# Predictions of a model fitted to DFT

Within ML-r2SCAN+rVV10, the (01-11) surface of In2S (P-3m1) is found to have a surface energy of 0.3 J/m2.